Surrogate-model predictions

diamond cubic Si in Fd3̄m, Mn interstitial complexed with the Na interstitial / ML-predicted HSE / pair binding energy (isolated defects minus complex) for Mnᵢ× + Naᵢ• + e⁻ → (Mnᵢ-Naᵢ)× 0.35 eV
ZB GaAs, substitutional Al on the Ga site complexed with substitutional N on the As site / ML-estimated HSE / pair binding energy (isolated defects minus complex) for Al_Ga× + N_As× → (Al_Ga-N_As)× 0.27 eV
quartz (SiO₂) in P3₂21, substitutional Ba on the Si site complexed with a missing Si atom / estimated HSE / pair binding energy (isolated defects minus complex) for neutral defects 4.95 eV
m-HfO₂, substitutional Mo on the Hf site complexed with a missing Hf atom / surrogate HSE / pair binding energy (isolated defects minus complex) for Mo_Hf× + v_Hf′′′′ → (Mo_Hf-v_Hf)′′′′ 0.22 eV